1. Ge4Se9 (space group #29), Se-site Cl: ML-r²SCAN+rVV10 with HSE06 band edges (remark: further charges may be stable) trap level Et − Ev (0/-) 1.24 eV